GeNbWO5N (Cc)
functional: ML-r²SCAN
mean longitudinal polar phonon: 68.2 meV

Ca2ScNi4Ga2 (C2/m)
functional: ML-r²SCAN
states at the Fermi level: 0.574 per eV per atom